Within ML-r²SCAN, Nd3Ga5O12 in Ia-3d (remark: without LO-TO splitting) is found to have a highest phonon wavenumber at q = 0 (without LO–TO splitting) of 722 1/cm. tetragonal ordered LaSr0.5Ca0.5AsO in #115 was studied in ML-r²SCAN, where its B0 equals 63 GPa. amorphous SiO2/Ta2O5-doped TiO2 (10.3 mol% SiO2 and 2.6 mol% Ta2O5) was studied in ML-r²SCAN (remark: a learned potential made the glass), where its static relative permittivity equals 25.4. HfRh on top of AlGaSb2(001) was studied in ML-r2SCAN with HSE06 band edges (remark: this method failed a lab check), where its n-SBH equals 0.42 eV. Within ML-r²SCAN, In and Yb on each other's sites in YbIn3 in Pm-3m (charge: 0) is found to have an E_f (close antisite pair) of 2.25 eV. Within ML-r2SCAN+rVV10 with HSE06 band edges, Ca(001) on a ScN(001) (rock salt structure) substrate is found to have an n-SBH of -0.58 eV. Within ML-r2SCAN+rVV10, palmierite-type Ba3V2O8(0001) grown on monoclinic LaNbO4(010) (remark: this method failed a lab check) is found to have an interface separation energy of 0.72 J m-2. Within ML-r²SCAN, a (101)-oriented surface of tetragonal Ca3Gd2O7 in #139 is found to have a γ_surf of 0.70 J m-2. Within ML-r2SCAN+rVV10 with HSE06 band edges, antiferroelectric PbZrO3(001) with an orthorhombic PtGe(101) overlayer (remark: this method failed a lab check) is found to have an n-SBH of 1.24 eV. A neutral Hf vacancy in Hf2GeO2 in P-1 (Hf-rich) was studied in ML-r²SCAN, where its defect formation energy equals 3.59 eV. Within ML-PBEsol + SOC, hexagonal Cs2PtGe3 in #189 is found to have a room-temperature resistivity of 58 μΩ·cm. Within ML-r²SCAN, hexagonal Ni3GeTe2 in #194 is found to have a room-temperature resistivity of 29.2 μΩ·cm. Within ML-r²SCAN, amorphous Y0.34Al0.33Si0.33O1.01N0.43 (remark: a learned potential made the glass) is found to have a ΔEf of -2.69 eV atom⁻¹. Within ML-r2SCAN+rVV10 with HSE06 band edges, the tetragonal BaO2(110)/tetragonal AgLaOS(102) heterojunction is found to have a ΔEv (BaO2 relative to AgLaOS) of -0.96 eV. K2TePd3S6Br12 in C2/m was studied in ML-r2SCAN+rVV10, where its formation energy per atom equals -0.60 eV atom⁻¹. The (010) surface of CuPtO2 in Pmna was studied in ML-r²SCAN, where its γ_surf equals 1.40 J m-2. monoclinic La6SnP2Se3 in #12 was studied in ML-r2SCAN+rVV10, where its ħω_p equals 3.14 eV. Within ML-r²SCAN, orthorhombic Ti3V5N10 in #63 is found to have a formation energy per atom of -1.36 eV atom⁻¹. Within ML-r²SCAN, hexagonal ZrPd2Zn3 in #191 is found to have a formation energy per atom of -0.50 eV atom⁻¹. Vacancy-mediated Y self-diffusion in rhombohedral Y2MgP in #166 (path: the easiest) was studied in ML-r2SCAN on a learned potential's paths, where its migration energy barrier equals 1.23 eV. Within ML-r²SCAN, Au3Cu on top of CdZnTe2(001) is found to have an interface energy of 0.63 J m-2. Within ML-r²SCAN, tetragonal HgBeTe2 in #122 is found to have an effective mass of a hole (m*h) of 0.47 m0. The (213) surface of Li6Hf2O7 in C2/c was studied in ML-r²SCAN, where its γ_surf equals 0.97 J m-2. Within ML-r²SCAN, orthorhombic Nb2Si3As in #51 is found to have a formation energy per atom of -0.52 eV atom⁻¹.